Output of a DFT surrogate for known or invented materials (not simulated directly):

[ML-DFT-r2SCAN] amorphous SiO2/HfO2 with an oxide layer of 50% Ag and 50% Dy (remark: a learned potential made the glass; this method failed a lab check; the HfO2 is largely crystalline): ΔVT = -0.835 V
[ML-DFT-r2SCAN] amorphous SiO2/HfO2 with an oxide layer of 75% Sc and 25% Sr (remark: a learned potential made the glass; this method failed a lab check; the HfO2 is largely crystalline): ΔVT = -0.453 V
[ML-DFT-r2SCAN] amorphous SiO2/HfO2 stack with an oxide layer whose cations are 75% terbium and 25% zirconium (remark: a learned potential made the glass; this method failed a lab check; the HfO2 is largely crystalline): ΔVT = -0.332 V
[ML-DFT-r2SCAN] amorphous SiO2/HfO2 stack with an oxide layer whose cations are 75% dysprosium and 25% europium (remark: a learned potential made the glass; this method failed a lab check; the HfO2 is largely crystalline): ΔVT = -0.406 V
[ML-DFT-r2SCAN] amorphous SiO2/HfO2 stack with an oxide layer whose cations are 75% tin and 25% strontium (remark: a learned potential made the glass; this method failed a lab check; the HfO2 is largely crystalline): ΔVT = -0.348 V
[ML-DFT-r2SCAN] amorphous SiO2/HfO2 stack with an oxide layer whose cations are 75% gallium and 25% germanium (remark: a learned potential made the glass; this method failed a lab check; the HfO2 is largely crystalline): ΔVT = 0.111 V
[ML-DFT-r2SCAN] amorphous SiO2/HfO2 stack with an oxide layer whose cations are 75% lithium and 25% yttrium (remark: a learned potential made the glass; this method failed a lab check; the HfO2 is largely crystalline): ΔVT = -0.757 V
[ML-DFT-r2SCAN] amorphous SiO2/HfO2 stack with an oxide layer whose cations are 75% praseodymium and 25% indium (remark: a learned potential made the glass; this method failed a lab check; the HfO2 is largely crystalline): ΔVT = -0.521 V
[ML-DFT-r2SCAN] amorphous SiO2/HfO2 stack with an oxide layer whose cations are 75% neodymium and 25% niobium (remark: a learned potential made the glass; this method failed a lab check; the HfO2 is largely crystalline): ΔVT = -0.431 V
[ML-DFT-r2SCAN] amorphous SiO2/HfO2 stack with an oxide layer whose cations are 75% lutetium and 25% molybdenum (remark: a learned potential made the glass; this method failed a lab check; the HfO2 is largely crystalline): ΔVT = -0.153 V
[ML-DFT-r2SCAN] amorphous SiO2/HfO2 stack with an oxide layer whose cations are 75% radium and 25% vanadium (remark: a learned potential made the glass; this method failed a lab check; the HfO2 is largely crystalline): ΔVT = -1.015 V
[ML-DFT-r2SCAN] amorphous SiO2/HfO2 stack with an oxide layer whose cations are 75% ytterbium and 25% scandium (remark: a learned potential made the glass; this method failed a lab check; the HfO2 is largely crystalline): ΔVT = -0.225 V
[ML-DFT-r2SCAN] amorphous SiO2/HfO2 with an oxide layer of 75% Ac and 25% Bi (remark: a learned potential made the glass; this method failed a lab check; the HfO2 is largely crystalline): ΔVT = -0.742 V
[ML-DFT-r2SCAN] amorphous SiO2/HfO2 with an oxide layer of 75% Pm and 25% Be (remark: a learned potential made the glass; this method failed a lab check; the HfO2 is largely crystalline): ΔVT = -0.442 V
[ML-DFT-r2SCAN] amorphous SiO2/HfO2 with an oxide layer of 50% La and 50% Ti (remark: a learned potential made the glass; this method failed a lab check; the HfO2 is largely crystalline): ΔVT = -0.355 V
[ML-DFT-r2SCAN] amorphous SiO2/HfO2 stack with an oxide layer whose cations are 75% molybdenum and 25% scandium (remark: a learned potential made the glass; this method failed a lab check; the HfO2 is largely crystalline): ΔVT = -0.197 V
[ML-DFT-r2SCAN] amorphous SiO2/HfO2 stack with an oxide layer whose cations are 50% dysprosium and 50% tungsten (remark: a learned potential made the glass; this method failed a lab check; the HfO2 is largely crystalline): ΔVT = -0.214 V
[ML-DFT-r2SCAN] amorphous SiO2/HfO2 stack with an oxide layer whose cations are 50% lithium and 50% yttrium (remark: a learned potential made the glass; this method failed a lab check; the HfO2 is largely crystalline): ΔVT = -0.668 V
[ML-DFT-r2SCAN] amorphous SiO2/HfO2 stack with an oxide layer whose cations are 75% magnesium and 25% lithium (remark: a learned potential made the glass; this method failed a lab check; the HfO2 is largely crystalline): ΔVT = -0.532 V
[ML-DFT-r2SCAN] amorphous SiO2/HfO2 stack with an oxide layer whose cations are 75% niobium and 25% indium (remark: a learned potential made the glass; this method failed a lab check; the HfO2 is largely crystalline): ΔVT = -0.177 V
[ML-DFT-r2SCAN] amorphous SiO2/HfO2 with an oxide layer of 75% V and 25% Zr (remark: a learned potential made the glass; this method failed a lab check; the HfO2 is largely crystalline): ΔVT = -0.192 V
[ML-DFT-r2SCAN] amorphous SiO2/HfO2 stack with an oxide layer whose cations are 75% scandium and 25% gadolinium (remark: a learned potential made the glass; this method failed a lab check; the HfO2 is largely crystalline): ΔVT = -0.209 V
[ML-DFT-r2SCAN] TiO_x-inserted amorphous SiO2/HfO2 (remark: a learned potential made the glass; this method failed a lab check; the HfO2 is largely crystalline): ΔVT = -0.090 V
[ML-DFT-r2SCAN] amorphous SiO2/HfO2 stack with an oxide layer whose cations are 75% indium and 25% gallium (remark: a learned potential made the glass; this method failed a lab check; the HfO2 is largely crystalline): ΔVT = -0.109 V
[ML-DFT-r2SCAN] amorphous SiO2/HfO2 with an oxide layer of 75% V and 25% Lu (remark: a learned potential made the glass; this method failed a lab check; the HfO2 is largely crystalline): ΔVT = -0.147 V
[ML-DFT-r2SCAN] amorphous SiO2/HfO2 stack with an oxide layer whose cations are 75% thallium and 25% zirconium (remark: a learned potential made the glass; this method failed a lab check; the HfO2 is largely crystalline): ΔVT = -0.977 V
[ML-DFT-r2SCAN] amorphous SiO2/HfO2 with an oxide layer of 75% Sm and 25% Sn (remark: a learned potential made the glass; this method failed a lab check; the HfO2 is largely crystalline): ΔVT = -0.395 V
[ML-DFT-r2SCAN] amorphous SiO2/HfO2 stack with an oxide layer whose cations are 75% scandium and 25% lanthanum (remark: a learned potential made the glass; this method failed a lab check; the HfO2 is largely crystalline): ΔVT = -0.282 V
[ML-DFT-r2SCAN] amorphous SiO2/HfO2 stack with an oxide layer whose cations are 75% boron and 25% thulium (remark: a learned potential made the glass; this method failed a lab check; the HfO2 is largely crystalline): ΔVT = -0.189 V
[ML-DFT-r2SCAN] amorphous SiO2/HfO2 with an oxide layer of 50% Sn and 50% Mg (remark: a learned potential made the glass; this method failed a lab check; the HfO2 is largely crystalline): ΔVT = -0.170 V
[ML-DFT-r2SCAN] amorphous SiO2/HfO2 stack with an oxide layer whose cations are 75% phosphorus and 25% lutetium (remark: a learned potential made the glass; this method failed a lab check; the HfO2 is largely crystalline): ΔVT = -0.378 V
[ML-DFT-r2SCAN] amorphous SiO2/HfO2 with an oxide layer of U, at 3.6×10¹⁴ cations/cm² (remark: a learned potential made the glass; this method failed a lab check; the HfO2 is largely crystalline): ΔVT = -0.257 V